At the ML-HSE06 + spin-orbit coupling level, a Mg$_{0.6875}$Zn$_{0.3125}$S/Ga$_{0.75}$Al$_{0.25}$As heterostructure (substrate: Ge(110)) (remark: this method failed a lab check) shows a hole barrier from the first layer into the second of -2.16 eV. At the ML-DFT (r2SCAN) level, Be$_{2}$ZnSe$_{3}$ (Cc) shows a mean electron effective mass of 0.39 electron masses. According to ML-DFT (r2SCAN), Co$_{4}$CrMgPrP$_{4}$ (P-3c1) has a formation energy of -0.73 eV per atom. According to ML-r2SCAN+rVV10, Cs2SrSc2Ge2O9 (Fd-3m) has a formation energy of -2.73 eV per atom.